Surrogate-model predictions for materials that may not exist:

When a cubic RbBr(110)/cubic CoAl2O4(100) junction is calculated with ML-r2SCAN+rVV10 with HSE06 band edges, the VBO (RbBr − CoAl2O4) is -0.8 eV.

When P-3m1 CaMg2As2(0001) on Pmna PdP2O6(210) is calculated with ML-r2SCAN+rVV10 with HSE06 band edges, the VBO (CaMg2As2 − PdP2O6) is 1.6 eV.